Predictions of a model fitted to DFT for real and hypothetical materials:

[ML-hybrid DFT (HSE06)] CaFe33SiHPtO41 in P2_12_12_1: electronic dielectric constant = 5.22
[ML-hybrid DFT (HSE06)] Sr2CaUS6 in P21/c: electronic dielectric constant = 5.46
[ML-DFT (r2SCAN)] Tl2CuAsO4 in P21/c: electronic dielectric constant = 4.73
[ML-r2SCAN and r2SCAN+rVV10] Lu3CuGeSe7 in P63: electronic dielectric constant = 8.5
[ML-DFT (r2SCAN)] Bi2PbCa2Si3O12 in P-1: electronic dielectric constant = 3.82
[ML-r2SCAN+U and HSE06] AuNi2AgCs4O8 in Cm: electronic dielectric constant = 3.61
[ML-DFT (r2SCAN)] IrMgSr2O6 in Fm-3m: electronic dielectric constant = 6.19
[ML-hybrid DFT (HSE06)] CuFeO(OH)2F in P21/m: electronic dielectric constant = 3.55
[ML-r2SCAN+U and HSE06] TlCrTeO6 in I4/m: electronic dielectric constant = 4.83
[ML-r2SCAN and r2SCAN+rVV10] CuSc2LiRb4P4 in P-42m: electronic dielectric constant = 5.93
[ML-hybrid DFT (HSE06)] Ra6TeSe3S2 in P-3m1: electronic dielectric constant = 4.62
[ML-DFT (r2SCAN)] LaRbO2 in P6_3/mmc: ε_elec from r2SCAN = 3.59
[ML-DFT (r2SCAN)] Cd2Al2O5 in Ima2: electronic dielectric constant = 3.92
[ML-hybrid DFT (HSE06)] InGeAsS in P3m1: electronic dielectric constant = 8.8
[ML-hybrid DFT (HSE06)] KTa3O12Se2 in I-42m: electronic dielectric constant = 3.76
[ML-hybrid DFT (HSE06)] Ga2ZnP2 in P6_3/mmc: electronic dielectric constant = 12.3